Q: What does ML-r²SCAN+rVV10 give for Sr2CaIn3Bi4 in P-4m2?
A: The root-mean-square Fermi velocity is 6.97 ×10⁵ m/s.

Task: estimate the ML-r²SCAN result for Ta5Mn4Ge in P4/mmm.
Answer: root-mean-square Fermi velocity 3.92 ×10⁵ m/s

Q: What does ML-r²SCAN give for Ga6Ge6PmSi2Sr in Pmma, #51?
A: The root-mean-square Fermi velocity is 6.51 ×10⁵ m/s.

Q: What does ML-r²SCAN give for LiRh2Y2 in P4/mbm, #127?
A: The root-mean-square Fermi velocity is 4.22 ×10⁵ m/s.

Task: estimate the ML-r²SCAN+rVV10 result for InSnBi2 in Cmmm.
Answer: root-mean-square Fermi velocity 12.9 ×10⁵ m/s

Q: What does ML-r²SCAN give for La8Zr in I4/mmm, #139?
A: The root-mean-square Fermi velocity is 3.37 ×10⁵ m/s.

Task: estimate the ML-r²SCAN result for NiPdSr2 in P2_1/m, #11.
Answer: root-mean-square Fermi velocity 3.67 ×10⁵ m/s

Task: estimate the ML-r²SCAN result for AgPdSr2 in Fm-3m, #225.
Answer: root-mean-square Fermi velocity 7.07 ×10⁵ m/s

Q: What does ML-r²SCAN give for GaIr2Mg15RuZr6 in P-62m, #189?
A: The root-mean-square Fermi velocity is 2.86 ×10⁵ m/s.

Q: What does ML-r²SCAN give for FeAuZn4 in Cmmm?
A: The root-mean-square Fermi velocity is 7.24 ×10⁵ m/s.

Q: What does ML-r²SCAN give for AlB8Ta2Ti in P6/mmm, #191?
A: The root-mean-square Fermi velocity is 6.72 ×10⁵ m/s.

Q: What does ML-r²SCAN give for Sc10Ru10C19 in Cm?
A: The root-mean-square Fermi velocity is 2.55 ×10⁵ m/s.

Q: What does ML-r²SCAN give for ordered SrGa1.5Al0.5 in Fmmm, #69?
A: The root-mean-square Fermi velocity is 5.19 ×10⁵ m/s.

Task: estimate the ML-r²SCAN result for B12Ba24Fe9Li2Nb21 in Pmmn, #59.
Answer: root-mean-square Fermi velocity 1.78 ×10⁵ m/s

Task: estimate the ML-r²SCAN result for Ag3BaSn in I4mm, #107.
Answer: root-mean-square Fermi velocity 5.54 ×10⁵ m/s

Task: estimate the ML-r²SCAN result for Au5La2Pt5 in Pmmm, #47.
Answer: root-mean-square Fermi velocity 5.65 ×10⁵ m/s

Task: estimate the ML-r²SCAN result for BaIn16Ir2Ni2Sn in Immm, #71.
Answer: root-mean-square Fermi velocity 5.48 ×10⁵ m/s

Task: estimate the ML-r²SCAN result for LiSiYb in P-62m, #189.
Answer: root-mean-square Fermi velocity 1.24 ×10⁵ m/s

Task: estimate the ML-r²SCAN result for Ba3Ga4Mg in Pm, #6.
Answer: root-mean-square Fermi velocity 2.93 ×10⁵ m/s

Task: estimate the ML-r²SCAN result for CuRh2Sn in P4/mmm, #123.
Answer: root-mean-square Fermi velocity 4.81 ×10⁵ m/s

Task: estimate the ML-r²SCAN result for Ta2Ni21B6 in Fm-3m.
Answer: root-mean-square Fermi velocity 2.07 ×10⁵ m/s

Q: What does ML-r²SCAN give for CoFe2Ni in P4/mmm, #123?
A: The root-mean-square Fermi velocity is 5.40 ×10⁵ m/s.

Q: What does ML-r²SCAN give for In2La3 in C2/c, #15?
A: The root-mean-square Fermi velocity is 2.31 ×10⁵ m/s.

Task: estimate the ML-r²SCAN result for La7Ni14Pd13Zn4 in P3m1, #156.
Answer: root-mean-square Fermi velocity 2.53 ×10⁵ m/s

Task: estimate the ML-r²SCAN result for CuGaSi2Sr in I-4m2, #119.
Answer: root-mean-square Fermi velocity 7.07 ×10⁵ m/s

Q: What does ML-r²SCAN give for Si4Y5 in P4_12_12, #92?
A: The root-mean-square Fermi velocity is 1.78 ×10⁵ m/s.

Task: estimate the ML-r²SCAN result for Co3Ga16Sc4 in P4/mmm, #123.
Answer: root-mean-square Fermi velocity 5.21 ×10⁵ m/s

Task: estimate the ML-r²SCAN+rVV10 result for Lu4Sb2PS in P2/m.
Answer: root-mean-square Fermi velocity 7.63 ×10⁵ m/s

Q: What does ML-r²SCAN give for Ca2MgGa3Al4 in P-4m2?
A: The root-mean-square Fermi velocity is 7.52 ×10⁵ m/s.

Task: estimate the ML-r²SCAN result for B8CrTa8Ti3 in Cmmm, #65.
Answer: root-mean-square Fermi velocity 3.54 ×10⁵ m/s

Q: What does ML-r²SCAN give for AlGa8Mn6Si7 in F-43m, #216?
A: The root-mean-square Fermi velocity is 2.80 ×10⁵ m/s.

Q: What does ML-r²SCAN give for Al2BaMgPt in Imm2, #44?
A: The root-mean-square Fermi velocity is 5.76 ×10⁵ m/s.